crystal & space group & system & method & remark & result \\
\hline
K3Fe2S4 & Pnma & - & ML-r2SCAN+rVV10 & - & estimated VBM–CBM gap 1.20 eV \\
NaTaWN4 & Pnma & - & ML-r2SCAN and r2SCAN+rVV10 & - & ε∞ 7.28 \\
lead telluride & #225 & carbon substituting for tellurium (CTe) & ML-r2SCAN+rVV10 with HSE06 band edges & further charges may be stable & transition level ε(-1/0) measured from the VBM 0.24 eV \\
Cu(001)/Li2O(111) & - & - & ML-r2SCAN+rVV10 with HSE06 band edges & - & electron injection barrier 4.61 eV \\
Ga3GdNa3Br15 & #167 & - & ML-r2SCAN and r2SCAN+rVV10 & - & ε∞ 3.09 \\
RbHSe2 & #70 & - & ML-r2SCAN+rVV10 & - & average electron effective mass 0.58 m_0 \\
Rh2RuCoNbZr3 & #216 & - & ML-DFT (r2SCAN) & - & bare plasma frequency ωpl 3.20 eV \\
TaRh3 on O-terminated diamond(110) & - & - & ML-r2SCAN with HSE06 band edges & this method failed a lab check & electron injection barrier 3.38 eV \\
amorphous Hf88Cu7Ta5 oxide & - & - & ML-r2SCAN+rVV10 & a learned potential made the glass & density 9.33 g/cm^3 \\
Zn3Pt & #223 & - & ML-DFT (r2SCAN) & - & shear modulus G 48.2 GPa \\
La6C2O3N & #12 & La–N exchange defect, charge: 0 & ML-DFT (r2SCAN) & - & energy required to interchange two atoms on nearby lattice sites 7.37 eV \\
CuHfSnO5 & Cc & (011) surface & an ML model of the study of adsorption in HSE06 (starting from r2SCAN's structures) & - & energy of adsorption of CO from the Heyd–Scuseria–Ernzerhof (HSE06) functional -0.84 eV \\
Lu3Ni on amorphous HfO2 with 7 O/nm² between them & - & - & ML-DFT (r2SCAN) & a learned potential made the glass & unrelaxed interfacial separation energy per unit area 3.94 J/m2 \\
ScLaSeO2 & #139 & - & ML-HSE06, on the structure from r2SCAN+U & - & ε∞ 5.47 \\
Ta6InCs5F36 & #1 & - & ML-DFT (r2SCAN) & - & ion-clamped dielectric constant (r²SCAN) 2.15 \\
Ba2MgSn3 & Cm & - & ML-DFT (r2SCAN) & - & bare plasma frequency ωpl 1.20 eV \\
CoSi on AlP(001) & - & - & ML-r2SCAN with HSE06 band edges & this method failed a lab check & electron injection barrier 0.81 eV \\
Mg(10-10)/1L-α-In2Se3 (octahedral In down) & - & - & ML-r2SCAN+rVV10 & - & unrelaxed separation energy per unit area 2.40 J/m2 \\
CaSmGa2Al2 & Imm2 & - & ML-DFT (r2SCAN) & - & formation energy per atom -0.57 eV atom⁻¹ \\
platinum(II) sulfide & #84 & erbium substituting for platinum (ErPt) & ML-r2SCAN with HSE06 band edges & further charges may be stable; 4f levels left out & transition level ε(0/+1) measured from the VBM 1.21 eV \\
tetragonal BaTiO3(110) with a Ca3WO6(10-1) overlayer & - & - & ML-r2SCAN+rVV10 with HSE06 band edges & - & band offset VBM(Ca3WO6) − VBM(BaTiO3) -0.49 eV \\
largely disordered RuSc on amorphous HfO2 with 7 O/nm² between them & - & - & ML-DFT (r2SCAN) & a learned potential made the glass; this method failed a lab check & Φm,eff 3.75 eV \\
2L-CuS2Cl & - & - & ML-r2SCAN+rVV10 & this method failed a lab check & W_sep 0.273 J/m2 \\
monolayer SnO on Re(0001) & - & - & ML-r2SCAN+rVV10 & - & unrelaxed separation energy per unit area 1.65 J/m2 \\
amorphous (SiO2)0.849(Al2O3)0.075(MgO)0.075 & - & - & ML-hybrid DFT (HSE06) & a learned potential made the glass & estimated energy gap including band tails 5.94 eV \\
VCrMg6O8 & #123 & - & ML-hybrid DFT (HSE06) & - & estimated VBM–CBM gap 0.44 eV \\
Cd0.125Zn0.875O/Mg0.125Cd0.0625Zn0.8125O on GaN(0001) & - & - & ML-HSE06 + SOC & this method failed a lab check & band offset VBM(Cd0.125Zn0.875O) − VBM(Mg0.125Cd0.0625Zn0.8125O) 0.12 eV \\
ZnTm2RaO5 & #140 & - & ML-DFT (r2SCAN) & - & formation energy per atom -3.15 eV atom⁻¹ \\
Ac2H2TeS & #164 & - & ML-r2SCAN+rVV10 & - & average electron effective mass 0.42 m_0 \\
Cu2YLaO2Te2 & #99 & La–Y exchange defect, charge: 0 & ML-DFT (r2SCAN) & - & energy required to interchange two atoms on nearby lattice sites -0.02 eV \\
amorphous (Ta2O5)0.575(SrO)0.299(SiO2)0.126 & - & - & ML-r2SCAN+rVV10 & a learned potential made the glass & density 6.79 g/cm^3 \\
amorphous (La2O3)0.59(Al2O3)0.41 & - & - & ML-DFT (r2SCAN) & a learned potential made the glass & static relative permittivity εr 18.9 \\